Surrogate-model predictions

According to ML-hybrid DFT (HSE06), Re_Hf–C_i in o-HfO2 [Pca2_1] (remark: shallow levels aren't counted) has a (+5/+3) charge transition level above the VBM of 2.77 eV.

At the surrogate hybrid DFT (HSE06) level, Nb_Ga–Ni_i in GaAs (remark: shallow levels aren't counted) shows a (+1/0) charge transition level above the VBM of 0.65 eV.

According to surrogate hybrid DFT (HSE06), Ca_La–N_O in hexagonal La2O3 [P-3m1] has an Eb (positive = bound) for (Ca_La–N_O)^{+4} from Ca_La^{-1} + N_O^{+5} of 1.47 eV.

At the ML-estimated hybrid DFT (HSE06) level, Li_Mo–Nb_Mo in 2H-MoS2 [P6_3/mmc] shows an Eb (positive = bound) for (Li_Mo–Nb_Mo)^{-1} from Li_Mo^{0} + Nb_Mo^{-1} of 0.2 eV.

According to ML-predicted hybrid DFT (HSE06), Mg_Si–Sb_Si in zinc-blende Si0.5Ge0.5 (an ordered alloy) (remark: shallow levels aren't counted) has a (0/-1) charge transition level above the VBM of 0.11 eV.

At the ML-estimated hybrid DFT (HSE06) level, Al on Si's site next to interstitial Fe in alpha-quartz SiO2 [P3221] shows an Eb (positive = bound) for (Al_Si–Fe_i)^{+1} from Al_Si^{-1} + Fe_i^{+2} of 2.94 eV.

According to ML-hybrid DFT (HSE06), S_Si–Co_i in Si has an Eb (positive = bound) for neutral pair from neutral constituents of 0.98 eV.

At the ML-estimated DFT (r2SCAN) level, interstitial sodium (Na_i) diffusion in monoclinic ZrO2 [P2_1/c] (q=+1) shows a migration barrier of 2.34 eV.

At the ML-predicted hybrid DFT (HSE06) level, F on O's site next to interstitial Co in MgO [Fm-3m] shows an Eb (positive = bound) for neutral pair from neutral constituents of 1.5 eV.

According to surrogate hybrid DFT (HSE06), Te_Se–W_Zn in ZnSe has an Eb (positive = bound) for (Te_Se–W_Zn)^{+1} from Te_Se^{0} + W_Zn^{+1} of 0.32 eV.

According to surrogate hybrid DFT (HSE06), Sr on B's site next to a vacancy of As in cubic BAs [F-43m] has an Eb (positive = bound) for Fermi energy at the conduction band edge of 2.18 eV.

According to estimated hybrid DFT (HSE06), interstitial gold (Au_i) diffusion in ordered ferroelectric Hf0.5Zr0.5O2 [Pc] (q=+2) has a migration barrier of 1.78 eV.